Properties predicted by machine learning (not first-principles results).

crystal	space group	case	functional	remark	result
Ta2Ni3S8	No. 55	-	ML-r2SCAN	-	hole mass 2.10 m_e
yttrium oxytelluride (Y2O2Te)	No. 139	(110) face, from the bulk band edges	ML-HSE06	-	ionization potential 4.27 eV
CaSO4(001)/SrV2O6(100)	-	-	ML-r2SCAN+rVV10 with HSE06 band edges	-	valence offset (film less substrate) 2.04 eV
KNbO3/LaAlO3 heterojunction on PbHfO3(001)	-	-	an ML model of a dielectric-dependent hybrid with spin–orbit coupling	this method failed a lab check	hole barrier from the first layer into the second 0.23 eV